Learned estimates of DFT results for materials that may not exist.

[ML-DFT (r2SCAN)] K3AsO2(TeO4)2 [P21] (remark: without LO-TO splitting): highest zone-center phonon = 918 cm-1
[ML-DFT (r2SCAN)] Be2 F11 K2 Li1 Sn1 [R3, No. 146] (remark: without LO-TO splitting): highest zone-center phonon = 880 cm-1